Calculated results with some random noise added

| formula | case | functional | remark | result |
|---|---|---|---|---|
| wurtzite ZnO | Sn_Zn substitution beside substitutional Cu on the Zn sublattice | approximate HSE06 | at or just beyond a band edge in HSE06 | ε(+1/0) above the valence band maximum 2.89 eV |
| m-ZrO2 | complex of a H_i interstitial and an extra, interstitial O atom | approximate HSE06 | - | thermodynamic charge transition level (+1/-1) from the valence band 1.78 eV |